| Formula | Method | Remark | Result |
|---|---|---|---|
| glassy Si17.4Mg13.2Ta8.1O47.2N14.1 | ML-hybrid DFT (HSE06) | a learned potential made the glass | estimated band gap including tail states 3.99 eV |
| amorphous Ge8Si10Se82 | ML-hybrid DFT (HSE06) | a learned potential made the glass | estimated electronic gap not counting tail states 2.42 eV |
| amorphous Cu67Al33 oxynitride with 21% N | ML-DFT (r2SCAN) | a learned potential made the glass | estimated band gap including tail states 2.19 eV |
| glassy Al-Mg-Ti-O (cation ratio Al:Mg:Ti = 47:43:10) | ML-hybrid DFT (HSE06) | a learned potential made the glass | estimated band gap including tail states 4.64 eV |